Estimates from a network trained on simulations for possibly hypothetical materials.

crystal, symmetry, theory, hole mass [m_e]
HfTi2Mn3Po3O18, P-1, ML-r²SCAN+U, 4
Li3AlP2, Cmce, ML-r²SCAN+rVV10, 0.8
Mg2BeCd3S6, Ibca, ML-r2SCAN meta-GGA, 1.0
Bi4Ru2O11, P-1, ML-r2SCAN meta-GGA, 2.9